Approximate values from a learned model for possibly hypothetical materials (not simulated directly).

We ran ML-r²SCAN on a-B₂O₃-SiO₂-Al₂O₃ (molar ratio 59:29.1:12) (remark: a learned potential made the glass) and found that its ε_s is 3.82.